Just to confirm, the room-temperature ML-estimated linear coefficient of thermal expansion of FePZrCr (Fm-3m) is 8.3 10⁻⁶/K.

Just to confirm, the room-temperature ML-estimated fundamental gap of Co0.25TiS1.75O0.25 is 0.48 eV.